trigonal K$_{3}$SnBiBr$_{6}$Cl$_{4}$ (space group P312, No. 149) by ML-r2SCAN+rVV10 => conduction-band effective mass 0.72 m0
Ti4In2N (space group I41/amd), In and Ti on each other's sites, charge: 0 by ML-r2SCAN => energy required to interchange two atoms on nearby lattice sites 2.28 eV